Machine-learning estimates, not calculations

crystal; functional; remark; interface separation energy [J m-2]
Ir(100)/BaZrO3(110) junction; surrogate r2SCAN+rVV10; this method failed a lab check: work of separation; 1.86
Fd-3m MgIn2S4(100) on Pm-3m SrTiO3(100); surrogate r2SCAN+rVV10; -; 0.62
R-3m PdCoO2(01-15) on Im-3m K(100); surrogate r2SCAN+rVV10; -; 1.69
BaZrO3(100)/hexagonal MoTe2(0001) junction; surrogate r2SCAN+rVV10; -; 0.49